Approximate values: calculated results with some random noise added.

The table lists the approximate PBE0 transition level above valence band (+3/+1) for a vacancy of O next to interstitial H in HfO2 (Pca21) (remark: the atom fills the vacancy) as about 2.90 eV.
In approximate HSE06, the binding energy (positive if they attract) (between neutral defects) associated with an Au–Li defect pair (Au_Si–Li_i) in Si is about 1.85 eV.
The approximate r²SCAN+rVV10 value of the work of separation for a film of hexagonal WN(10-12) on hexagonal CrSb(10-10) is about 3.3 J/m².
This section concerns the Cd0.3125Mg0.6875S0.8125Se0.1875–HgMgS (25% Hg) heterointerface (substrate: GaAs(001)), whose electron barrier from the first layer into the second in approximate HSE06 + SOC is about -0.6 eV.
In this work, the transition level above valence band (+1/-1) for an Al–Hf defect pair (Al_La–Hf_La) in hexagonal La2O3 (P-3m1) at the approximate HSE06 level is about 4.9 eV.
[approximate r²SCAN+rVV10 with HSE06 band edges] The conduction offset (film less substrate) for orthorhombic SrCaSi(001)/palmierite-type Sr3V2O8(0001) is about 0.14 eV.
Approximate r²SCAN predicts the energy relative to the main interface site (in place of Si, in the interior of Si) for B incorporated on Ge or Si sites at the boundary between the Ge layer and the underlying Si(001) (1.69 x 10^14 cm^-2) to be about 0.32 eV.
Approximate HSE06 predicts the transition level below conduction band (+1/0) for an Al–Li defect pair (Al_Ga–Li_Ga) in GaN to be 3.85 eV.
Modelling W Σ3(112) with O_i at GB site 1 with approximate r²SCAN (Ansatz, on a learned potential's structure, mesh ang: 32), one finds that the segregation energy per defect is about -1.66 eV.
Density functional theory with approximate r²SCAN+rVV10 with HSE06 band edges puts the electron barrier from the lower sheet into the upper for an InSe/HfNBr van der Waals heterostructure at about -0.5 eV.
With the approximate r²SCAN+rVV10 with HSE06 band edges functional, the electron barrier for orthorhombic GeSe(100) with a cubic Ir(110) overlayer (remark: this method failed a lab check: a barrier's change between two metals on one substrate) works out to about 0.81 eV.
In approximate r²SCAN+rVV10 with HSE06 band edges, the electron barrier from the lower sheet into the upper associated with ZrS3 on GaSe is about -1.41 eV.
Here the shift of the electron barrier for C substituting for Si on the film side of the interface between Si and amorphous Ti0.33Si0.67 (sample 3, site 2, coordinated by 3 Ti and 2 Si) is given by approximate r²SCAN (VASP, relaxed) as about -0.15 eV.
For the free energy of segregation to grain boundaries for Pt with Ga in solid solution (800 K), the approximate r²SCAN value is 0.28 eV.
The value we adopt for the approximate r²SCAN segregation energy (from the interior of Al0.5Ga0.5As) of Bi in place of As at the interface of Al0.5Ga0.5As on GaAs(001) (1.56×10¹⁴ per cm²) is -0.14 eV.
